ML estimates for real and hypothetical materials (not simulated directly).

compound  symmetry  case  theory  remark  result
amorphous Zn63Ga20W17 oxide  -  -  ML-r²SCAN+rVV10  a learned potential made the glass  mass per unit volume 5.84 g cm⁻³
LaSb2  Cmce  neutral Sb vacancy, Sb-rich  ML-r²SCAN+rVV10  -  E_form 1.09 eV